ML-r2SCAN+rVV10 with HSE06 band edges predicts that Fm-3m MgO(100) on Pmc21 ScAlN2(110) [wurtzite (10-10)] has a valence band discontinuity ΔEv (positive if higher in the film) of -1.82 eV.
ML-DFT-r2SCAN predicts that the (134̄4) face of Zr₆C (R3̄) has an E_vac − EF of 3.49 eV.
ML-DFT-r2SCAN predicts that Mn₄PFeC₂ (P6̄m2) has a bulk modulus K of 174 GPa.
ML-DFT-r2SCAN gives BaPtYS3 (P1) an estimated band gap of 0.05 eV.